Properties predicted by machine learning for real and hypothetical materials

formula; symmetry; functional; electronic contribution to the dielectric constant
Mg3Mn3O8; C2/m; ML-DFT-HSE06; 4.26